Rough figures, taken from calculations and perturbed at random

Compound & Case & Functional & Remark & Pairing energy for Ca$_{\mathrm{Hf}}^{0}$ + La$_{\mathrm{Hf}}^{0}$ -> (Ca$_{\mathrm{Hf}}$–La$_{\mathrm{Hf}}$)$^{0}$ (energy released on pairing) [eV] \\
\hline
baddeleyite-type HfO$_2$ & lanthanum on the hafnium site adjacent to calcium on the hafnium site (La$_{\mathrm{Hf}}$–Ca$_{\mathrm{Hf}}$) & approximate HSE06 & the host may rearrange around Ca_Hf–La_Hf(0); the host may rearrange around Ca_Hf(0) & 0.65 \\